Estimated by a model fitted to DFT

tetragonal Pt2Si(101) deposited on cubic VN(100) was studied in ML-estimated r2SCAN+rVV10, where its work of separation equals 1.68 J/m².